Surrogate-model predictions

Formula, System, Functional, Remark, +3/+2 transition level relative to the CBM (downward) [eV]
wurtzite GaN, complex of Cu substituting for Ga and the As-on-N substitution at nearest-neighbour separation, ML-predicted HSE06, shallow levels aren't counted, 3.01